Estimated by a model fitted to DFT

estimated r2SCAN+rVV10 gives the α-Al(100)/rhombohedral NaScO₂(10-14) interface (remark: this method failed a lab check: work of separation) an interfacial work of separation of 0.7 J/m2.

estimated r2SCAN+rVV10 predicts that P42/nmc Nb4O5(201) on P63mc ZnO(0001)A (remark: this method failed a lab check: work of separation) has an interfacial work of separation of 2.7 J/m2.

estimated r2SCAN+rVV10 predicts that the B2 TbMg(111)/rhombohedral HgIn(01-12) interface has an interfacial work of separation of 2.3 J/m2.

estimated r2SCAN+rVV10 predicts that the InSe(0001) [P-6m2]/cubic AgBr(111) interface has an interfacial work of separation of 0.4 J/m2.

estimated r2SCAN+rVV10 gives the trigonal HfSe₂(0001)/tetragonal SnO₂(101) interface an interfacial work of separation of 0.3 J/m2.

estimated r2SCAN+rVV10 predicts that I4/mmm ZrH2(101) on P2/c GdTaO4(010) (remark: this method failed a lab check: work of separation) has an interfacial work of separation of 1.2 J/m2.

estimated r2SCAN+rVV10 gives Pm-3m NiAl(110) on R-3m MoB2(01-12) an interfacial work of separation of 3.2 J/m2.

estimated r2SCAN+rVV10 predicts that the α-W(111)/tetragonal CuAl₂(101) interface has an interfacial work of separation of 4.3 J/m2.